Estimates, from a fitted model

# ML-estimated Debye temperature θ_D [K]; ML-estimated volume modulus [GPa]; ML-estimated formation enthalpy [eV atom⁻¹]; ML-estimated thermal conductivity [W m⁻¹ K⁻¹]; ML-estimated shear modulus [GPa]
ReGe3Mo4 = 400 231 -0.17 10.0 107
Zr4Mo2O = 280 166 -0.94 4.01 59
tetragonal O4RhBa2 (I41/acd) = 350 121 -2.23 2.32 47.8
BaSrGe7 = 250 44.4 -0.39 5.2 23.8
SrCuTeO = 220 54 -1.55 12.2 23.3
Ca2Ta0.1Nb0.9O2 = 430 103 -2.45 4.37 60
Zn0.92Fe0.08Se = 260 63 -0.82 4.90 26.3
Ti1.72Co1.28 = 420 159 -0.32 17.5 65
Tl2Al3Co = 250 80 -0.09 18.3 36.2
TbPBi = 190 62 -0.99 8.4 27.4
CoAg = 280 126 0.25 49.9 43.0
NbPbS2 = 190 69 -1.01 9.4 25.9
Ag0.058Cu1.392Mn0.58As0.97 = 240 83 -0.12 6.8 31.3
BaPtZn = 170 55 -0.69 20.7 19.8
monoclinic Na0.32K0.68AsSe2 (Cc) = 170 17.1 -0.65 0.79 9.0
CePPd3 = 220 115 -1.00 2.76 39.8
KYb(TeO4)2 = 340 81 -1.95 3.36 39.9
Co2As3H17C4N2O9 = 310 22.1 -0.66 1.25 11.6
CrAs2 = 430 121 -0.22 6.4 83
orthorhombic Sc6Ga5Al (Immm) = 370 84 -0.68 14.0 47.2
IrB4 = 560 276 -0.18 30.2 155
hexagonal LuGe6Mo6 (P6/mmm) = 460 183 -0.32 8.7 112
Rb3GaAs2 = 150 18.3 -0.57 0.96 8.2
Ba3Cr2(GeO4)3 = 390 97 -2.57 2.57 44.9
Nb0.54Ta0.46 = 250 178 -0.05 51 50
Hf0.9Dy0.1 = 230 96 -0.07 15.2 49.2
Ca0.06Cd0.94I2 = 130 18.2 -0.76 0.70 8.6
trigonal Na3PrSb2 (P-3m1) = 240 33.1 -0.78 1.52 21.9
Mg1.89Ru1.11P = 400 108 -0.59 14.5 59
Nb5P0.81B2.19 = 550 234 -0.75 31.8 151
Rh6Mo6Si = 410 294 -0.30 13.4 123
Zn4Ag = 270 85 -0.07 93 31.3